Estimates, from a fitted model

Columns: ML-estimated mean atomic volume [Å³]; ML-estimated Debye characteristic temperature [K]; ML-estimated elastic modulus [GPa]; ML-estimated enthalpy of formation from the elements [eV/at.]; ML-estimated heat conductivity [W/m·K]
CaMnVO₄ 12.00 500 145 -2.71 2.68
Ca₁₂H₁₂Cl₄Sc₂Pt 18.27 370 64 -1.00 3.32
SnCSeNCl 23.7 150 19.2 -0.15 1.36
Sm₁.₈Gd₀.₂O₃ 15.66 380 155 -3.78 2.67
PtGeCu2 13.26 240 107 -0.23 20.5
In₂H₇SN₅ 10.78 310 40.8 -0.09 2.96
HfSiSe₄ 24.5 210 55 -1.01 1.57
CuLiK₄C₅O₇ 14.99 310 38.9 -1.38 1.72